Surrogate-model predictions

{"compound": "WN(10-10)/SrAgP(10-10) junction", "method": "ML-estimated r2SCAN+rVV10", "remark": "this method failed a lab check: work of separation", "ideal work of separation [J/m2]": 0.7}
{"compound": "Pm-3n Nb3Au(110) on P-6m2 NbN(10-10)", "method": "ML-estimated r2SCAN+rVV10", "ideal work of separation [J/m2]": 4.3}
{"compound": "Fe(110)/WSe2(0001) junction", "method": "ML-estimated r2SCAN+rVV10", "remark": "this method failed a lab check: work of separation", "ideal work of separation [J/m2]": 1}
{"compound": "Fm-3m Co2MnGe(110) on Cmcm ZrSi2(021)", "method": "ML-estimated r2SCAN+rVV10", "ideal work of separation [J/m2]": 3.4}